monoclinic Co₂Ga₄O₉ [C2/m] by ML-r2SCAN => κL (avg., isotopically pure, 300 K, r2SCAN-BTE) 25.4 W/m·K